Calculated results with some random noise added

approximate HSE06 predicts that a pair made of lutetium replacing hafnium and nitrogen replacing oxygen in monoclinic HfO<sub>2</sub> (remark: the host may rearrange around Lu_Hf–N_O(+5); Lu_Hf–N_O(+5) may not be converged; the host may rearrange around Lu_Hf–N_O(+4)) has an ε(5+/4+) − E<sub>v</sub> of 0.39 eV.